ML estimates for materials that may not exist (not first-principles results):

When the largely disordered Ti₃Ir–HfSiO₄ interface, interfacial oxygen 2 nm⁻² is calculated with ML-r2SCAN meta-GGA (remark: a learned potential made the glass; this method failed a lab check), the effective work function (EWF) is 4.00 eV.
We ran ML-r2SCAN meta-GGA on GaLa on amorphous ZrO2 (remark: a learned potential made the glass; this method failed a lab check) and found that its effective work function (EWF) is 3.55 eV.
When the Ti₃Hf–Al₂O₃ interface, interfacial oxygen 4.5 nm⁻² is calculated with ML-r2SCAN meta-GGA (remark: a learned potential made the glass; this method failed a lab check), the effective work function (EWF) is 3.66 eV.
We ran ML-r2SCAN meta-GGA on the Sb₃Si–ZrO₂ interface, interfacial oxygen 4.5 nm⁻² (remark: a learned potential made the glass; this method failed a lab check) and found that its effective work function (EWF) is 4.48 eV.
When crystalline NbAlN2 on amorphous SiO2 is calculated with ML-r2SCAN meta-GGA (remark: a learned potential made the glass; this method failed a lab check), the effective work function (EWF) is 3.97 eV.
We ran ML-r2SCAN meta-GGA on the MoPt–HfSiO₄ interface (remark: a learned potential made the glass; this method failed a lab check) and found that its effective work function (EWF) is 4.67 eV.
We ran ML-r2SCAN meta-GGA on InZn on amorphous ZrO2 with 4.5 O/nm² between them (remark: a learned potential made the glass; this method failed a lab check) and found that its effective work function (EWF) is 4.43 eV.
When AlRh on amorphous Al2O3 is calculated with ML-r2SCAN meta-GGA (remark: a learned potential made the glass; this method failed a lab check), the effective work function (EWF) is 4.24 eV.
We ran ML-r2SCAN meta-GGA on MoAl on amorphous HfO2 (remark: a learned potential made the glass; this method failed a lab check) and found that its effective work function (EWF) is 3.62 eV.
We ran ML-r2SCAN meta-GGA on HfW on amorphous HfO2 with 2 O/nm² between them (remark: a learned potential made the glass; this method failed a lab check) and found that its effective work function (EWF) is 3.65 eV.
We ran ML-r2SCAN meta-GGA on the crystalline Pt₃Ni–Al₂O₃ interface, interfacial oxygen 4.5 nm⁻² (remark: a learned potential made the glass; this method failed a lab check) and found that its effective work function (EWF) is 6.26 eV.
When the crystalline HfNbN₂–HfSiO₄ interface is calculated with ML-r2SCAN meta-GGA (remark: a learned potential made the glass; this method failed a lab check), the effective work function (EWF) is 4.84 eV.